Values estimated by a neural network for known or invented materials (not first-principles results).

Task: estimate the ML-r2SCAN meta-GGA result for the a-HfSiO4–crystalline Nb3NiN4 interface (remark: a learned potential made the glass; this method failed a lab check).
Answer: effective work function 4.18 eV

Task: estimate the ML-r²SCAN+rVV10 with HSE06 band edges result for the MoC(10-10) (P-6m2)/BeS(110) (F-43m) contact (remark: this method failed a lab check).
Answer: n-type Schottky barrier height 1.49 eV